Surrogate-model predictions

Within ML-estimated r2SCAN+rVV10, a Ca2Nb2O7(110)/Cu3VS4(110) stack is found to have a work of interfacial separation of 0.66 J/m2. Within ML-estimated r2SCAN+rVV10, a BeAl2O4(010)/NaI(100) stack is found to have a work of interfacial separation of 0.65 J/m2. the Pb(001)–NbC(001) interface was studied in ML-estimated r2SCAN+rVV10 (remark: this method has passed no lab check, and failed one on pairs that react), where its work of separation (WoS) equals 0.91 J/m2. I-42d AgAlSe2(110) on P-3m1 Nd2O3(0001) was studied in ML-estimated r2SCAN+rVV10, where its work of interfacial separation equals 0.82 J/m2. Within ML-estimated r2SCAN+rVV10, Pm-3m CoAl(110) on Fm-3m RbF(100) (remark: this method failed a lab check: work of separation) is found to have a work of interfacial separation of 0.42 J/m2. a Nb(110)/AgYTe2(001) stack was studied in ML-estimated r2SCAN+rVV10 (remark: this method failed a lab check: work of separation), where its work of interfacial separation equals 1.77 J/m2. Within ML-estimated r2SCAN+rVV10, a Ti3B4(001)/SrP(10-10) stack (remark: this method failed a lab check: work of separation) is found to have a work of interfacial separation of 1.63 J/m2. Within ML-estimated r2SCAN+rVV10, Fddd RuGa2(001) on F-43m InP(111)B is found to have a work of interfacial separation of 1.93 J/m2. Within ML-estimated r2SCAN+rVV10, a Nb5Si3(110)/α-W(110) stack is found to have a work of interfacial separation of 5.04 J/m2. Within ML-estimated r2SCAN+rVV10, a BeO(10-10)/K2MgH4(001) stack is found to have a work of interfacial separation of 0.32 J/m2. Within ML-estimated r2SCAN+rVV10, a LiGa(111)/tetragonal ZrO2(100) stack (remark: this method failed a lab check: work of separation) is found to have a work of interfacial separation of 1.53 J/m2. Within ML-estimated r2SCAN+rVV10, P63/mmc Ti2AlC(0001) on Im-3m V(111) is found to have a work of interfacial separation of 4.04 J/m2. the CuAu(101)–ZrSi(210) interface was studied in ML-estimated r2SCAN+rVV10 (remark: this method has passed no lab check, and failed one on pairs that react), where its work of separation (WoS) equals 2.8 J/m2. Within ML-estimated r2SCAN+rVV10, a Bi(01-12)/ZrH2(112) stack is found to have a work of interfacial separation of 1.55 J/m2. Within ML-estimated r2SCAN+rVV10, a LaCu2(0001)/PrPt2(111) stack is found to have a work of interfacial separation of 2.81 J/m2. the Cr(110)–Ta2O5(110) interface was studied in ML-estimated r2SCAN+rVV10 (remark: this method failed a lab check: a work of adhesion's change between two substrates), where its work of separation (WoS) equals 1.61 J/m2.